Neural-network predictions for possibly hypothetical materials (not first-principles results)

## C<sub>3</sub>H<sub>4</sub>N<sub>9</sub>O<sub>3</sub>Rb [No. 2], interstitial O, under the most favorable growth conditions for the defect
ML-r²SCAN with HSE06 band edges results
remark: further charges may be stable
energy of defect formation with the Fermi level at the gap centre: 1.7 eV

## Na(110) on top of NaF(001)
ML-r²SCAN+rVV10 with HSE06 band edges results
barrier height Φ<sub>Bn</sub>: 1.9 eV

## GaSb/MgSe<sub>1−x</sub>Te<sub>x</sub> (x = 0.75) heterostructure on CdTe(110)
ML-HSE06 with spin–orbit coupling results
remark: this method failed a lab check
conduction band offset (MgSe<sub>0.25</sub>Te<sub>0.75</sub> relative to GaSb): 1.0 eV

## RbNa<sub>2</sub>LaP<sub>2</sub>O<sub>8</sub> [No. 1]
ML-r2SCAN results
high-frequency dielectric constant: 2.7

## lanthanum in platinum at 550 K
ML-r2SCAN results
Gibbs energy of GB segregation: -1.4 eV

## FeTi<sub>3</sub>C [No. 63], C vacancy hopping, path: the easiest
ML-r²SCAN on a learned potential's paths results
migration barrier: 2.6 eV

## VIr<sub>4</sub>Fe<sub>3</sub> [No. 123], (104) slab
ML-r2SCAN results
E<sub>ad</sub> of H using r²SCAN: -0.8 eV

## WRb<sub>2</sub>O<sub>2</sub>F<sub>4</sub> [No. 115]
ML-r2SCAN results
estimated electronic band gap: 4.6 eV

## melt-quenched amorphous Fe<sub>71</sub>Hf<sub>15</sub>Ni<sub>9</sub>Al<sub>5</sub>
ML-r2SCAN results
remark: a learned potential made the glass
density: 9.1 g cm⁻³

## In<sub>0.1875</sub>Ga<sub>0.8125</sub>As<sub>0.0625</sub>Sb<sub>0.9375</sub>/In<sub>0.5</sub>Al<sub>0.4375</sub>Ga<sub>0.0625</sub>As heterostructure on GaSb(001)
ML-HSE06 with spin–orbit coupling results
remark: this method failed a lab check
conduction band offset (In<sub>0.5</sub>Al<sub>0.4375</sub>Ga<sub>0.0625</sub>As relative to In<sub>0.1875</sub>Ga<sub>0.8125</sub>As<sub>0.0625</sub>Sb<sub>0.9375</sub>): -0.2 eV

## Cd<sub>2</sub>YAsSe<sub>2</sub> [No. 164]
ML-HSE06 results
high-frequency dielectric constant: 9

## Pbam Ru5Si3(100) on Pa-3 PtP2(110)
ML-r²SCAN+rVV10 with HSE06 band edges results
remark: this method failed a lab check
barrier height Φ<sub>Bn</sub>: 1.0 eV

## Li6SbAs [I41/amd], interstitial H
an ML model of the study of a defect (r²SCAN, against HSE06's band edges) results
remark: further charges may be stable
defect formation energy (DFE) with E<sub>F</sub> at the center of the band gap, under defect-favoring growth conditions: 1.5 eV

## ReSeS [No. 164]
ML-r²SCAN+rVV10 results
directionally averaged lattice thermal conductivity κ<sub>l</sub> at 300 K for a monoisotopic composition (Peierls–Boltzmann equation, r2SCAN): 53 W m⁻¹ K⁻¹

## amorphous As16Ge10Ga5Te69
ML-r²SCAN+D3 results
remark: a learned potential made the glass
energy of formation: 0.1 eV per atom

## SnHgAg<sub>2</sub>Se<sub>3</sub>S [No. 186], (21-30) slab
ML-r²SCAN+rVV10 results
surface energy per unit area: 0.4 J m-2